{"formula": "Y3BSe2", "sg": "No. 70", "xc": "ML-r²SCAN", "resistivity scaling figure of merit ρλ for the best axis [×10⁻¹⁶ Ω m²]": 119}
{"formula": "Ga8H4N4S2", "sg": "P21/c", "xc": "ML-r²SCAN+rVV10 shifted to the HSE06 gap", "optical absorption coefficient for vertical transitions at a wavelength of 589 nm [per μm]": 0.0}